Properties predicted by machine learning for real and hypothetical materials (not first-principles results)

amorphous Sn44Ge37Zn19 oxide | ML-r²SCAN (remark: a learned potential made the glass) | static dielectric constant: 12.1
Cu₂GaAl in No. 139 | ML-HSE06 | predicted band gap: 0.00 eV
GaN/La₀.₉Si₀.₁O₁.₁₃P₀.₂₈ interface | ML-r2SCAN with hybrid band edges (remark: a learned potential made the glass; this method failed a lab check) | electron barrier: 1.39 eV
Cu(100)–PbI₂ monolayer interface | ML-r2SCAN+rVV10 | unrelaxed work of separation: 0.48 J/m²
Cd₂(TeN₃)₃ in No. 19 | ML-HSE06 | predicted band gap: 2.02 eV
Na₃Eu₂(LaO₃)₃ in No. 38 | ML-r²SCAN | predicted band gap: 0.48 eV
C3H5Br3O8 in Cmc21 | ML-r2SCAN+rVV10 | mean electron mass: 4.4 electron masses
InGaAs (In content 62.5%)/InAlAs (In content 37.5%) heterojunction on a (110) GaAs substrate | ML-HSE06 + SOC (remark: this method failed a lab check) | electron barrier from the first layer into the second: 0.54 eV
YIr₂/GaP(001) metal-semiconductor junction | ML-r2SCAN with HSE06 band edges (remark: this method failed a lab check) | electron barrier: 0.95 eV
CaNdNi₆ in No. 166, (11-20) surface | ML-r²SCAN | work function: 3.54 eV
Y₂O₃ in No. 206, Pt-on-Y substitution (PtY) | ML-HSE06 (remark: further charges may be stable) | transition level above valence band (0/-1): 2.68 eV
HfNiRuZn in No. 47 | ML-r²SCAN | plasma frequency: 2.88 eV
Rb₃Na₂Cu₅Cl₆F₉ in No. 218 | ML-r²SCAN (remark: without LO-TO splitting) | top optical phonon: 483 cm⁻¹
Y₈GeTe₄Se₃ in No. 166 | ML-HSE06 | predicted band gap: 0.00 eV
TlGeSiP in No. 9 | ML-r2SCAN+rVV10 | static permittivity: 21.9
Cs₃K₂NpO₆ in No. 164 | ML-r²SCAN | mean lattice thermal conductivity with one isotope of each element at 300 K by the Boltzmann equation in r2SCAN: 1.44 W/(m K)
Li₂WO₄ in No. 5 | ML-r2SCANh | electronic permittivity: 3.52
Re in No. 194, isolated Rh solute atom | ML-r²SCAN | heat of solution from its element: -0.47 eV
Cu₁₆Cd₇ZnO₃₂ in No. 82, (210) surface | ML-r2SCAN+U | ionization potential: 6.20 eV
ZrGeTe₄(010)/AlAs(110) interface | ML-r2SCAN+rVV10 (remark: this method failed a lab check) | work of separation: 0.30 J/m²
amorphous Hf58Y24B18 oxide | ML-r2SCAN with HSE06's shift (remark: a learned potential made the glass; this method failed a lab check) | predicted Tauc gap: 5.61 eV
Al₂O₃ covered by MoIr | ML-r²SCAN (remark: a learned potential made the glass; this method failed a lab check) | effective work function: 4.41 eV
Ce3ZrGe3C in R-3, C migration by the vacancy mechanism, path: the easiest | ML-r2SCAN on a learned potential's paths | migration barrier: 2.38 eV
4H-SiC/Ba₀.₉Sc₀.₁O₁.₀₅ interface | ML-r2SCAN with hybrid band edges (remark: a learned potential made the glass; this method failed a lab check) | electron barrier: -0.41 eV